Eu(OCN)2 (#15)
functional: ML-r2SCAN shifted to the HSE06 gap
efficiency of an ideal solar cell 0.5 μm thick by direct absorption: 15.3 %